Approximate values from a learned model for known or invented materials:

| crystal | symmetry | case | functional | surface energy [J/m²] |
|---|---|---|---|---|
| TcBa32Hg7Se24 | P1, No. 1 | (001) surface plane | ML-r2SCAN+rVV10 | 0.5 |
| AgSrSb | P6_3/mmc, No. 194 | (11-24) surface plane | ML-r²SCAN | 0.7 |
| Ba2In2TeSe | R3m, No. 160 | (0001) surface plane | ML-r2SCAN+rVV10 | 0.6 |
| GaNi2Sc7 | Pmmn, No. 59 | (101) surface plane | ML-r²SCAN | 1.4 |
| Ti9As4C6 | P3m1, No. 156 | (0001) surface plane | ML-r²SCAN | 0.4 |
| MnNiCu2 | I4/mmm | (001) surface | ML-r²SCAN | 2.0 |
| Sn2Sc2Ba4Se5O5 | Pm, No. 6 | (001) surface plane | ML-r2SCAN+rVV10 | 0.6 |
| RhAg2Te6 | P-31m, No. 162 | (0001) surface plane | ML-r2SCAN+rVV10 | 0.4 |